Estimates, from a fitted model

# ML-estimated total thermal conductivity [W/(m K)]; ML-estimated Hill shear modulus [GPa]; ML-estimated Debye temperature θ_D [K]
FeInRh2 (Fm-3m) 41.2 60 280
FeNSn (F-43m) 11.6 63 370
KPr(WO4)2 (C2/c) 2.58 36.7 310
Cr2Ge3O8 5.4 65 510
TlSmSe2 1.04 22.5 180
Ti2NiHg2 (P63/mmc) 13.0 44.6 240
Mg0.9405Zn0.0495O 17.0 123 900
Eu2In12P7 1.41 28.3 210
Al3Ca4ErO10 2.14 61 550
Mg0.87Zn0.13O (Fm-3m) 9.7 117 830
Dy2Ru5O13 5.2 73 450
Cu0.45Ag0.5In0.6Tl0.4Te2 0.81 15.2 160
Nb0.74Ti0.26N 49.5 172 550
H9K2LaMg2 3.16 25.9 440
CsMg4N3 4.80 41.8 420
Cs5RbTe3 0.64 5.1 100